formula; symmetry; system; method; ionization potential [eV]
ZnGa2GeAs4; I-42m; (1 0 2) face; ML-r2SCAN+rVV10; 5.16